- In₂Te₃ (indium sesquitelluride) [I4₁md], Sb_Te center, in the growth that favours it most: ML-r²SCAN+rVV10 with HSE06 band edges (remark: further charges may be stable) formation energy with Fermi level in mid gap 1.05 eV
- CuInZrSe₃ [Cmcm], In_Cu center, in the growth that favours it most: ML-r²SCAN with HSE06 band edges (remark: further charges may be stable) formation energy with Fermi level in mid gap 0.93 eV
- CdZn4Te4Se [Imm2], Sb on Te's site, in the growth that favours it most: ML-r²SCAN+rVV10 with HSE06 band edges (remark: further charges may be stable) formation energy with Fermi level in mid gap 0.44 eV
- SrMn(CO₃)₂ [P1̄], V_C center, in the growth that favours it most: ML-r²SCAN with HSE06 band edges (remark: further charges may be stable) formation energy with Fermi level in mid gap 2.08 eV
- MgCd₃O₄ [P4̄3m], As_O center, in the growth that favours it most: ML-r²SCAN with HSE06 band edges (remark: further charges may be stable) formation energy with Fermi level in mid gap 2.52 eV
- Sr2ZnO3 [Pnma], Pr on Sr's site, in the growth that favours it most: ML-r²SCAN with HSE06 band edges (remark: further charges may be stable) formation energy with Fermi level in mid gap -0.50 eV
- Ba2Si5N8 [Pmn21], interstitial B: an ML model of the study of a defect (r²SCAN, against HSE06's band edges) (remark: further charges may be stable) defect's formation energy in mid-gap, under the growth that favours it 3.47 eV
- Li₂Mg₂HgTe₄ [C2/c], Sb_Te center, in the growth that favours it most: ML-r²SCAN+rVV10 with HSE06 band edges (remark: further charges may be stable) formation energy with Fermi level in mid gap 1.50 eV
- GaAlAs₂ [P4̄m2], Zn_Al center, in the growth that favours it most: ML-r²SCAN with HSE06 band edges (remark: further charges may be stable) formation energy with Fermi level in mid gap -0.12 eV
- cubic boron nitride, As_B center: an ML model of the study of a defect (r²SCAN, against HSE06's band edges) (remark: further charges may be stable) defect's formation energy in mid-gap, under the growth that favours it 6.68 eV
- Na₃AgO₂ [Ibam], N_O center, in the growth that favours it most: ML-r²SCAN with HSE06 band edges (remark: further charges may be stable) formation energy with Fermi level in mid gap 4.03 eV
- BeSnP₂ [I4̄2d], V_Sn center, in the growth that favours it most: ML-r²SCAN with HSE06 band edges (remark: further charges may be stable) formation energy with Fermi level in mid gap 2.18 eV
- ScTaSi₂O₈ [I4̄m2], V_O center, in the growth that favours it most: ML-r²SCAN with HSE06 band edges (remark: further charges may be stable) formation energy with Fermi level in mid gap 0.65 eV
- BiSbTe₃ [P2/m], Pr_Bi center, in the growth that favours it most: ML-r²SCAN+rVV10 with HSE06 band edges (remark: further charges may be stable) formation energy with Fermi level in mid gap 0.46 eV
- GaAlSb2 [R3m], Cr on Ga's site, in the growth that favours it most: ML-r²SCAN+rVV10 with HSE06 band edges (remark: further charges may be stable) formation energy with Fermi level in mid gap 1.49 eV
- Zn₄Te₃S [P4̄3m], Sᵢ center, in the growth that favours it most: ML-r²SCAN+rVV10 with HSE06 band edges (remark: further charges may be stable) formation energy with Fermi level in mid gap 1.98 eV